Estimates for ideal, clean interfaces

ML-r2SCAN+rVV10 gives a tetragonal TaRu (110)/hexagonal ScTe (10-10) junction a work of separation of 1.7 J m-2.